In place of calculations or measurements, all entries below give a machine-learned model's estimate of what the named method would yield. Some random noise has been added.

If surrogate DFT-HSE06 is used for a pair made of Zn incorporated on the Be sublattice and Zr in an interstitial position in wurtzite BeO, the resulting pair binding energy (positive means attraction) for neutral defects is 1.2 eV.
The predicted complex binding energy for neutral defects (positive means attraction) for the W-Na pair (W_i–Na_In) in indium phosphide (InP), using surrogate DFT-HSE06, is 2.6 eV.
Density functional theory with surrogate DFT-HSE06 puts the binding energy (positive = bound) for neutral defects for a substitutional Re impurity at the Ga site next to vanadium in an interstitial position in IGZO (P2/m, ordered alloy) at 1.7 eV.
Applied to the As(N)–Moᵢ complex in c-BN, surrogate DFT-HSE06 gives the pairing energy (positive = bound) for neutral defects as 0.7 eV.
Entry for a complex of Au at a site normally held by Mo and the Si_Mo substitutional defect at nearest-neighbour separation in single-layer molybdenum diselenide: surrogate DFT-HSE06 binding energy (cost of moving the two defects far apart, all species neutral) = 1.8 eV.
Estimated complex binding energy (isolated defects minus complex) for neutral defects for an oxygen monovacancy complexed with an arsenic atom occupying a zinc lattice site (V_O–As_Zn) in ZnGaInO4 (P2/m, compositionally ordered alloy) (surrogate DFT-HSE06): 0.8 eV.
Note on a vacant yttrium site adjacent to zinc at an interstitial site in C-type yttrium(III) oxide: pair binding energy (positive means attraction) for neutral defects with surrogate DFT-HSE06 is 8.7 eV.
With exchange and correlation described by surrogate DFT-HSE06, the binding energy (positive if they attract) (between neutral defects) for a Cr–S defect pair (CrZr–SO) in monoclinic ZrO₂ is 1.9 eV.
For reference, the surrogate DFT-HSE06 pair binding energy for neutral defects (> 0 is attractive) for the Ptᵢ–H_S complex in 2H-molybdenum disulfide is about 1.5 eV.
At the surrogate DFT-HSE06 level, the complex binding energy (neutral pair from neutral constituents, energy released on pairing) for the (Ru_{Sn} + Ru_{i}) complex in cassiterite (tin(IV) oxide) is 3.0 eV.
This section concerns a Ta dopant on an Al site neighboring a P dopant on an O site in corundum (aluminum oxide), whose binding energy Eb (isolated defects minus complex) for neutral defects in surrogate DFT-HSE06 is about 5.2 eV.
Surrogate DFT-HSE06 binding energy of the complex for neutral pair from neutral constituents (> 0 is attractive) for interstitial B adjacent to a substitutional Bi impurity at the Si site in β-Si₃N₄: about 4.3 eV.
The surrogate DFT-HSE06 functional places the defect-pair binding energy for the Br-on-S substitution and an adsorbed Cr atom in adjacent positions in the single-layer molybdenum disulfide lattice (remark: all defects neutral) at 2.5 eV.
What does surrogate DFT-HSE06 give for the binding energy E_b (neutral defects, isolated defects minus complex) of Zr_i–As_C in zinc blende SiC? 0.3 eV.
Using surrogate DFT-HSE06, we find that the binding energy (positive if they attract) (between neutral defects) for Ba on Ga's site next to Br on As's site in CuAu-I ordered InGaAs2 (P-4m2, an ordered alloy) is 2.04 eV.
Applied to Se occupying one S site and Au at a site normally held by Mo side by side in single-layer molybdenum disulfide (remark: all defects neutral), surrogate DFT-HSE06 gives the defect-pair binding energy as 0.6 eV.
